Compound; Space group; Theory; E_surf [J m⁻²]
HgCu2GeS4(001) surface; I-42m; ML-r²SCAN; 0.36
Rb3HgO5P(11-2) surface; Cm; ML-r²SCAN; 0.25